These calculated values have been blurred a little, so none is exact

approximate HSE06 run on orthorhombic HfO2 in Pca2_1, no. 29, carbon–tantalum complex (C_O–Ta_Hf) (remark: some electrons of C_O–Ta_Hf(-5) may be the host's own; C_O–Ta_Hf(-5) may not be converged; some electrons of Ta_Hf(-3) may be the host's own) finished: binding energy (positive if bound) for C_O (q = -2) + Ta_Hf (q = -3) → (C_O–Ta_Hf) (q = -5) = -0.08 eV
approximate r2SCAN run on hexagonal Si3N4 in P6_3/m, no. 176, boron hopping between interstitial positions, β-phase, -1 charge state finished: E_mig along [0 0 1] = 0.68 eV
approximate HSE06 run on 4H-SiC in P6_3mc, no. 186, oxygen–hydrogen complex (O_C–H_i) finished: binding energy (positive if bound) for O_C (q = 0) + H_i (q = -1) → (O_C–H_i) (q = -1) = 0.71 eV
approximate HSE06 run on alpha-quartz SiO2 in P3221, Mg on Si's site next to S on O's site finished: (0/2+) defect level above the top of the valence band = 2.95 eV
approximate HSE06 run on HfZrO4 in Pc, Ga on Hf's site next to W on Hf's site, an ordered alloy (remark: a level of Ga_Hf–W_Hf may be missing) finished: binding energy (positive if bound) for Ga_Hf (q = -1) + W_Hf (q = 0) → (Ga_Hf–W_Hf) (q = -1) = 0.24 eV
approximate r2SCAN run on AlAs in F-43m, Te migration by the vacancy mechanism, zinc-blende, on As's site, paired with a vacancy of As, charge +2 (remark: The guest and the vacancy have formal charges of one sign, so they may repel, and be kept together only by the definition) finished: three-dimensional migration energy = 1.84 eV
approximate r2SCAN run on ZrO2 in P21/c, Cu migration by the interstitial mechanism, monoclinic, charge +1 finished: migration energy barrier Em parallel to the (1 0 0) plane = 1.54 eV
approximate HSE06 run on GaAs, hafnium hopping between interstitial positions, +1 charge state, unpaired electrons: 3 (remark: The search reached its limit of time before it had tried every likely hop, so a lower path is likelier than usual; If the spin changes on the way, to 1 unpaired electrons, the barrier in r2SCAN could be as low as 0.88 eV) finished: three-dimensional migration energy = 1.55 eV
approximate HSE06 run on cubic BAs, vacancy on the arsenic sublattice (remark: v_As(0) can rearrange into a lower defect; v_As(-1) can rearrange into a lower defect) finished: (1-/0) defect level above the top of the valence band = 0.63 eV
approximate HSE06 run on hexagonal BN, magnesium–nitrogen complex (Mg_B–N_B) finished: (1-/0) defect level above the top of the valence band = 3.52 eV
approximate HSE06 run on α-Al2O3 in R-3c, no. 167, nitrogen incorporated on the oxygen sublattice finished: (0/1+) defect level above the top of the valence band = 1.05 eV
approximate r2SCAN run on Si, titanium hopping between interstitial positions, neutral, unpaired electrons: 2 finished: three-dimensional migration energy = 2.12 eV
approximate HSE06 run on Ge, sulfur–hydrogen complex (S_Ge–H_i) finished: binding energy (positive if bound) for EF at midgap = 1.53 eV
approximate HSE06 run on cuprite Cu2O, hydrogen–hydrogen complex (H_i–H_i) finished: binding energy (positive if bound) for EF at midgap = 1.24 eV
approximate HSE06 run on GaN, vacancy–hydrogen complex (V_Ga–H_i) finished: binding energy (positive if bound) for V_Ga (q = -3) + H_i (q = +1) → (V_Ga–H_i) (q = -2) = 4 eV
approximate HSE06 run on cubic In2O3 in Ia-3, no. 206, sulfur–vacancy pair moving on the oxygen sublattice, bixbyite, +2 charge state finished: three-dimensional migration energy = 2.77 eV
approximate HSE06 run on alpha-quartz GeO2 in P3121, F on O's site next to N on O's site (remark: F_O–N_O(+1) has rearranged away from the named sites; F_O–N_O(0) has rearranged away from the named sites) finished: (0/1+) defect level above the top of the valence band = 1.61 eV
approximate HSE06 run on InP, beryllium–carbon complex (Be_In–C_P) finished: (2-/1-) defect level below the bottom of the conduction band = 0.71 eV
approximate HSE06 run on MgO, vacancy–hydrogen complex (V_Mg–H_i) finished: binding energy (positive if bound) for neutral defects = 7.4 eV
approximate HSE06 run on monoclinic ZnGaInO4 in P2/m, no. 10, nitrogen–vacancy complex (N_O–V_Zn), ordered alloy phase (remark: the host may rearrange around N_O–v_Zn(+1); N_O–v_Zn can rearrange into a lower defect) finished: (2-/1+) defect level above the top of the valence band = 2.23 eV